Estimated by a model fitted to DFT

ML-HSE run on alpha-Al₂O₃, In-on-Al substitution complexed with interstitial Cu finished: pair binding energy for neutral pair from neutral constituents (energy cost of separating the pair) = 1.08 eV